Predictions of a model fitted to DFT for materials that may not exist:

With ML-r²SCAN, we obtain for the (1 1 0) facet of PdTaTe5 (Cmcm) a surface energy per unit area of 0.13 J/m².
With ML-r²SCAN, we obtain for the interface between crystalline TaC and a-Al2O3, interfacial oxygen 7 nm⁻² (remark: a learned potential made the glass; this method failed a lab check) an effective gate work function φ_m,eff of 4.41 eV.
With ML-HSE, we obtain for In2NdO16Sb4Y (P3m1) an electronic contribution to the dielectric constant of 3.80.
Calculations on K4Au2SbAs (Amm2) with ML-r²SCAN+rVV10 yield an effective mass (holes) of 1.79 m0.
Calculations on the (112) surface of CsZnPbSb (I4/mmm) with ML-r²SCAN yield a surface energy per unit area of 0.22 J/m².
With ML-r²SCAN+rVV10, we obtain for non-crystalline Ge–Te–S (19 at.% Ge, 60 at.% Te and 21 at.% S) (remark: a learned potential made the glass) a density ρ of 4.84 g cm⁻³.
With ML-r²SCAN, we obtain for La4Mn4Ni (I4/mmm) a ΔH_f of 0.04 eV per atom.
With ML-r²SCAN, we obtain for BBaBiO4 (C2/m) (for T = 300 K) a κ_lat without phonon-isotope scattering of 1.77 W/(m·K).